Estimates, from a fitted model

ML-estimated C_12 [gigapascals]:
Al0.8Co5.52Ag0.8Pt0.88 is 131
Hf0.78Y0.22O1.909 is 112
F2 is 3.57
AgPrSe2 is 44.8
Nb2MgMn3O9 is 121
Al0.86V0.14 is 59
Gd2Al4Ge2Ru is 57
Ni2CdF6 is 86